# Values estimated by a neural network for materials that may not exist (not simulated directly)

We ran ML-r²SCAN on CaMg3Ga2Sb2O12 in Pn-3 and found that its transverse sound speed is 4.42 km/s.

We ran ML-r²SCAN on Zr13Sc3 in Amm2 and found that its transverse sound speed is 2.81 km/s.

When Ni7Zr3As4 in P21 is calculated with ML-r²SCAN, the transverse sound speed is 2.96 km/s.

When Pb5NiLa in P4/mmm is calculated with ML-r²SCAN, the transverse sound speed is 1.27 km/s.

We ran ML-r²SCAN on Zn2La3Sr in P4/mmm and found that its transverse sound speed is 1.81 km/s.

When NiV2O2F8 in P-1 is calculated with ML-r²SCAN+rVV10, the transverse sound speed is 2.52 km/s.

We ran ML-r²SCAN on RhMg2Si in P63/mmc and found that its transverse sound speed is 3.89 km/s.

When Ca3BO3Br3 in Pnma is calculated with ML-r²SCAN, the transverse sound speed is 2.26 km/s.

We ran ML-r²SCAN on AuAg3Cr2Y4 in P-62m and found that its transverse sound speed is 1.98 km/s.

When O13H9CoN5As5 in P-1 is calculated with ML-r²SCAN+rVV10, the transverse sound speed is 2.29 km/s.

When Mg16Sc21Al23Zn in R3 is calculated with ML-r²SCAN, the transverse sound speed is 4.08 km/s.

When Mn3F2 in P4/mbm is calculated with ML-r²SCAN, the transverse sound speed is 2.56 km/s.